* Ca2Rh4Sn3Ge [P-4m2]: ML-r2SCAN meta-GGA elastic constant (C33) 150 GPa